Estimated by a model fitted to DFT

Compound; Theory; Remark; Result
rhombohedral Sb (0001)/tetragonal Mo3B2 (110) interface; surrogate r2SCAN+rVV10; -; work of separation (WoS) 2.52 J m⁻²
P6/mmm SrPd5(10-10) on Pm-3m LaSn3(111); surrogate r2SCAN+rVV10; -; work of separation (WoS) 3.07 J m⁻²
hexagonal Re (0001)/tetragonal KAgO (101) interface; surrogate r2SCAN+rVV10; this method failed a lab check: work of separation; work of separation (WoS) 1.55 J m⁻²
Pm-3m RuAl(111) on Pm-3n Nb3Sn(111); surrogate r2SCAN+rVV10; -; work of separation (WoS) 5.9 J m⁻²
monoclinic Nb6C5 (11-1)/face-centered cubic Pt (100) interface; surrogate r2SCAN+rVV10; -; work of separation (WoS) 4.72 J m⁻²
hexagonal Tb (10-10)/orthorhombic Ba2ZnAs2 (010) interface; surrogate r2SCAN+rVV10; this method failed a lab check: work of separation; work of separation (WoS) 1.12 J m⁻²
hexagonal YGa2 (11-20)/monoclinic ScTaO4 (010) interface; surrogate r2SCAN+rVV10; this method failed a lab check: work of separation; work of separation (WoS) 0.95 J m⁻²
face-centered cubic Pd (110)/rhombohedral KSmS2 (0001) interface; surrogate r2SCAN+rVV10; this method failed a lab check: work of separation; work of separation (WoS) 0.46 J m⁻²
I4/mmm In(001) on I-42d ZnSnAs2(110); surrogate r2SCAN+rVV10; this method failed a lab check: work of separation; work of separation (WoS) 0.83 J m⁻²
Cmcm BaPd(010) on C2/m CoGe(110); surrogate r2SCAN+rVV10; -; work of separation (WoS) 1.77 J m⁻²
Sc(0001) on Ti-ended Ti2AlC(0001) (211 MAX structure); surrogate r2SCAN+rVV10; this method has passed no lab check, and failed one on pairs that react; interfacial cleavage energy 3.27 J m⁻²
orthorhombic Ti6Ge5 (010)/cubic TmMg (100) interface; surrogate r2SCAN+rVV10; -; work of separation (WoS) 2.81 J m⁻²
Ta (110) coating on N-terminated TaN (11−21) (ε-TaN type); surrogate r2SCAN+rVV10; this method has passed no lab check, and failed one on pairs that react; interfacial cleavage energy 4.57 J m⁻²
cubic SrHg (111)/orthorhombic Pd2B (010) interface; surrogate r2SCAN+rVV10; -; work of separation (WoS) 2.26 J m⁻²
orthorhombic Ti3B4 (001)/tetragonal La2O2Te (101) interface; surrogate r2SCAN+rVV10; this method failed a lab check: work of separation; work of separation (WoS) 0.91 J m⁻²
orthorhombic ScGe (111)/cubic AuZn (110) interface; surrogate r2SCAN+rVV10; -; work of separation (WoS) 2.05 J m⁻²
Fm-3m DyH2(110) on P6/mmm YSi2(11-20); surrogate r2SCAN+rVV10; -; work of separation (WoS) 1.25 J m⁻²
P-31m Ta2N(11-2-1) on P-3m1 CaMg2Bi2(10-11); surrogate r2SCAN+rVV10; this method failed a lab check: work of separation; work of separation (WoS) 1.35 J m⁻²
cubic NiAl (110)/rhombohedral SbI3 (01-12) interface; surrogate r2SCAN+rVV10; this method failed a lab check: work of separation; work of separation (WoS) 1 J m⁻²
C11b TaNi2 (001)/cubic Nb3Sn (110) interface; surrogate r2SCAN+rVV10; -; work of separation (WoS) 4.61 J m⁻²
C49 ZrSi2 (021)/tetragonal TlInTe2 (100) interface; surrogate r2SCAN+rVV10; this method failed a lab check: work of separation; work of separation (WoS) 0.69 J m⁻²
cubic Cu3Au (100)/body-centered cubic Ta (110) interface; surrogate r2SCAN+rVV10; -; work of separation (WoS) 4.17 J m⁻²
hexagonal NbB2 (10-11)/orthorhombic Cu2GeTe3 (010) interface; surrogate r2SCAN+rVV10; -; work of separation (WoS) 1.25 J m⁻²
Cd (0001) coating on C40-structured NbSi2 (0001); surrogate r2SCAN+rVV10; this method has passed no lab check, and failed one on pairs that react; interfacial cleavage energy 1.88 J m⁻²
Fm-3m NiSi2(110) on Fm-3m Ir(100); surrogate r2SCAN+rVV10; -; work of separation (WoS) 4.74 J m⁻²
body-centered cubic Li (100)/orthorhombic Sr3GeO (010) interface; surrogate r2SCAN+rVV10; this method failed a lab check: work of separation; work of separation (WoS) 1.03 J m⁻²
Fm-3m Be2C(111) on Pn-3m Cu2O(111); surrogate r2SCAN+rVV10; -; work of separation (WoS) 1.87 J m⁻²
Fm-3m RbBr(110) on Fm-3m BaF2(110); surrogate r2SCAN+rVV10; -; work of separation (WoS) 0.31 J m⁻²
TiAl(101) on BaO(001) (rock salt structure); surrogate r2SCAN+rVV10; this method failed a lab check: a work of adhesion's change between two substrates; interfacial cleavage energy 1.12 J m⁻²
F-43m InAs(100) on Pnma BaH2(001); surrogate r2SCAN+rVV10; -; work of separation (WoS) 0.89 J m⁻²
cubic TiIr3 (100)/face-centered cubic Au (100) interface; surrogate r2SCAN+rVV10; -; work of separation (WoS) 4.14 J m⁻²
P63/mmc Pt2Si3(0001) on P4/nmm LaOF(101); surrogate r2SCAN+rVV10; this method failed a lab check: work of separation; work of separation (WoS) 1.52 J m⁻²